Estimates for ideal, clean interfaces

{"formula": "film of orthorhombic PtGe2 (110) on tetragonal Ta2B (211)", "xc": "estimated r2SCAN+rVV10", "separation work [J/m2]": 3.02}